Crystal	Symmetry	Case	Method	Remark	Result
Ba1 Ni1 O3	Cmme	-	ML-r²SCAN+U	without LO-TO splitting	top optical phonon 663 cm-1
H5 N1 O2 Pb3 S1 Zn1	P1	N_O + O_N antisite pair, charge: 0	ML-r²SCAN+rVV10	-	energy to exchange two nearby atoms 1.56 eV